A fitted model's guesses (not calculations):

formula & space group & theory & heat of formation [eV atom⁻¹] \\
\hline
YIr$_2$Ni$_2$ & No. 12 & ML-r²SCAN & -0.40 \\